Approximate values from a learned model (not simulated directly):

[ML-RPBE] nickel germanide Ni3Ge in Pm-3m, #221, (111) face: Ead of H using RPBE = -0.7 eV
[ML-DFT-HSE06] amorphous Si56Mg37Ti7 oxynitride with 31% N (remark: a learned potential made the glass): estimated bandgap energy with band tails included = 3.5 eV
[ML-DFT-r2SCAN] zirconium ruthenium phosphide ZrRuP in P-62m, #189, (11-20) face: work function φ = 3.8 eV
[ML-DFT-r2SCAN] cesium strontium vanadium oxide Cs2SrV4O12 in P4/mmm, #123: estimated bandgap = 3.2 eV
[ML-r2SCAN+rVV10] Sr(001)/TiO2-ended BaTiO3(001) (cubic perovskite type) interface (remark: this method failed a lab check): work of separation W_sep = 2.1 J m⁻²
[ML-DFT-r2SCAN] FrP2IO8 in C2/m, (10-1) surface: surface energy γ = 0.3 J m⁻²
[ML-DFT-r2SCAN] LaVNi2 in Fm-3m: shear modulus μ = 22 GPa
[ML-DFT-r2SCAN] amorphous SiO2/HfO2 with an oxide layer of 75% Zr and 25% P (remark: a learned potential made the glass; this method failed a lab check; the HfO2 is largely crystalline): threshold-voltage change (ΔVTH) = -0.18 V
[ML-r2SCAN+U] SrMn3MoO6 in P21/m: E_f = -2.2 eV atom⁻¹
[ML-DFT-HSE06] amorphous La38Al36Ta26 oxide (remark: a learned potential made the glass): estimated bandgap energy with band tails included = 5.3 eV
[ML-DFT-r2SCAN] Ni3Pt4B2 in R-3m: shear modulus μ = 59 GPa
[an ML model of the study of a defect (r2SCAN, against HSE06's band edges)] barium iridium niobium oxide Ba2IrNbO6 in P63/mmc, #194, Ge_Ba defect (remark: further charges may be stable): defect formation enthalpy at mid-gap EF under the growth conditions most favourable to the defect = 3.0 eV
[ML-DFT-r2SCAN] 3C-SiC(001) contacted by IrSn2: areal energy density of the interface = 1.5 J m⁻²
[ML-r2SCAN+rVV10] CaSeO4·2H2O in C2/c, #15: effective mass of holes = 10 mₑ
[ML-r2SCAN with HSE06's shift] glassy Sn11.9In10.5Zr9.1Si3.5O64.9 (remark: a learned potential made the glass; this method failed a lab check): estimated Tauc optical gap = 3.4 eV
[ML-r2SCAN+rVV10 with HSE06 band edges] Pb(111)/BaF2(111) (fluorite type) interface: Ec − EF at the interface = 3.4 eV